## melt-quenched amorphous SiO2-Li2O (molar ratio 66.7:33.3)
ML-r2SCAN+rVV10 results
remark: a learned potential made the glass
E_form: -2.8 eV atom⁻¹

## melt-quenched amorphous ZnO-TeO2-In2O3-Al2O3 (molar ratio 62.4:30.1:4.8:2.7)
ML-r2SCAN+rVV10 results
remark: a learned potential made the glass
E_form: -1.6 eV atom⁻¹

## a-Nb56Ni22Si22 (2.629 g/cc)
ML-r2SCAN+rVV10 results
remark: a learned potential made the glass
E_form: -0.1 eV atom⁻¹

## melt-quenched amorphous SiO2-B2O3-La2O3 (molar ratio 71:21.9:7.1)
ML-r2SCAN+rVV10 results
remark: a learned potential made the glass
E_form: -2.9 eV atom⁻¹

## a-Co55Ni30B15
ML-r2SCAN results
remark: a learned potential made the glass
E_form: 0.1 eV atom⁻¹

## melt-quenched amorphous Te63Y28Ge9
ML-r2SCAN+rVV10 results
remark: a learned potential made the glass
E_form: -0.7 eV atom⁻¹

## melt-quenched amorphous Ge49Se32S19
ML-r2SCAN+rVV10 results
remark: a learned potential made the glass
E_form: -0.1 eV atom⁻¹

## melt-quenched amorphous SnO2-GeO2-B2O3-ZnO (molar ratio 37.1:31.5:12.4:19.1)
ML-r2SCAN+rVV10 results
remark: a learned potential made the glass
E_form: -1.8 eV atom⁻¹

## amorphous P14As11Se75
ML-r2SCAN+rVV10 results
remark: a learned potential made the glass
E_form: 0.0 eV atom⁻¹

## amorphous Si43Hf29Y28 oxide
ML-r2SCAN+rVV10 results
remark: a learned potential made the glass
E_form: -3.4 eV atom⁻¹

## melt-quenched amorphous Lu2O3-doped HfO2 (13.6 mol% Lu2O3)
ML-r2SCAN+rVV10 results
remark: a learned potential made the glass
E_form: -3.8 eV atom⁻¹

## melt-quenched amorphous Nb2O5-doped B2O3 (14 mol% Nb2O5)
ML-r2SCAN+rVV10 results
remark: a learned potential made the glass
E_form: -2.6 eV atom⁻¹

## a-Ca44La40Zr16
ML-r2SCAN results
remark: a learned potential made the glass
E_form: 0.1 eV atom⁻¹

## melt-quenched amorphous Al2O3/CaO-doped SiO2 (10.5 mol% Al2O3 and 3.3 mol% CaO)
ML-r2SCAN+rVV10 results
remark: a learned potential made the glass
E_form: -3.0 eV atom⁻¹

## amorphous La89N11 at 2.257 g/cm³
ML-r2SCAN+rVV10 results
remark: a learned potential made the glass
E_form: -0.2 eV atom⁻¹

## melt-quenched amorphous Se52S30Zr18
ML-r2SCAN+rVV10 results
remark: a learned potential made the glass
E_form: -0.6 eV atom⁻¹

## amorphous Ni66Fe21Ta13
ML-r2SCAN results
remark: a learned potential made the glass
E_form: 0.0 eV atom⁻¹

## melt-quenched amorphous HfO2-ZrO2-Ta2O5 (molar ratio 46.2:44:9.9)
ML-r2SCAN+rVV10 results
remark: a learned potential made the glass
E_form: -3.6 eV atom⁻¹

## melt-quenched amorphous Se93Zn7
ML-r2SCAN+rVV10 results
remark: a learned potential made the glass
E_form: 0.0 eV atom⁻¹

## melt-quenched amorphous HfO2-doped La2O3 (13.1 mol% HfO2)
ML-r2SCAN+rVV10 results
remark: a learned potential made the glass
E_form: -3.7 eV atom⁻¹

## melt-quenched amorphous Sc2O3-ZrO2 (molar ratio 55:45)
ML-r2SCAN+rVV10 results
remark: a learned potential made the glass
E_form: -3.7 eV atom⁻¹

## melt-quenched amorphous In2O3-TiO2-Ga2O3 (molar ratio 50:36.1:13.9)
ML-r2SCAN+rVV10 results
remark: a learned potential made the glass
E_form: -2.2 eV atom⁻¹

## melt-quenched amorphous Si43C22O19H16 (2.481 g/cc)
ML-r2SCAN+rVV10 results
remark: a learned potential made the glass
E_form: -0.6 eV atom⁻¹

## melt-quenched amorphous WO3-doped ZnO (11 mol% WO3)
ML-r2SCAN+rVV10 results
remark: a learned potential made the glass
E_form: -1.7 eV atom⁻¹